Predictions of a model fitted to DFT for known or invented materials (not calculations)

Formula; Symmetry; Functional; ρ0 × λ [×10⁻¹⁶ Ω m²]
rhombohedral NdFe₂SiN; R3̄m, rhombohedral; ML-r2SCAN meta-GGA; 69
Ra2Nb4O7; I4/mmm; ML-r2SCAN meta-GGA; 27.2
tetragonal GaFe₉Cu₇Ir₇Rh; I4mm, tetragonal; ML-r2SCAN meta-GGA; 17.3
tetragonal MgAlSi; P4/nmm, tetragonal; ML-r2SCAN meta-GGA; 12.5
Co2Hf; R-3m; ML-r2SCAN meta-GGA; 16.3
NaTi6Al12Zn4Fe2; Pc; ML-r2SCAN meta-GGA; 33.2
rhombohedral Ca₂PtGe₃; R3̄m, rhombohedral; ML-r2SCAN meta-GGA; 24.6
triclinic Gd₂Zr₂Co₅Ge₇; P1̄, triclinic; ML-r2SCAN meta-GGA; 32.6
Sc4HfSb5; Immm; ML-r2SCAN+rVV10; 32.4
hexagonal Y₄MgN₃; P6₃/mmc, hexagonal; ML-r2SCAN meta-GGA; 31.1
orthorhombic Al₇Tc₂₈Sn₅Os₂₁Au; Fmmm, orthorhombic; ML-r2SCAN meta-GGA; 15.7
Pd9AgBi2; P4/mmm; ML-r2SCAN meta-GGA; 24.3
orthorhombic HfRhZn₂; Cmcm, orthorhombic; ML-r2SCAN meta-GGA; 14.2
La4AuPt3; Pmm2; ML-r2SCAN meta-GGA; 12.7
cubic CoRhSn₂; P4̄3n, cubic; ML-r2SCAN meta-GGA; 33.9
Sc8CO4Se3; R-3m; ML-r2SCAN meta-GGA; 22.3
SrZn2Ga4Ir2Au; P1; ML-r2SCAN meta-GGA; 17.8
orthorhombic Y₈Sc₃Fe₂Ge₄Au₃C₃; Cmcm, orthorhombic; ML-r2SCAN meta-GGA; 52.4
Ti4C2S; R-3m; ML-r2SCAN meta-GGA; 28.8
Mg2Cu6Ni5SnPd4; I4mm; ML-r2SCAN meta-GGA; 13.7
rhombohedral Hf₂Ni₃Sn; R3̄m, rhombohedral; ML-r2SCAN meta-GGA; 13.6
cubic MgPdHgGa; F4̄3m, cubic; ML-r2SCAN meta-GGA; 11.0
triclinic Sc₃WTi₈; P1, triclinic; ML-r2SCAN meta-GGA; 28.7
tetragonal V₇PtN₂; P4/mmm, tetragonal; ML-r2SCAN meta-GGA; 15.7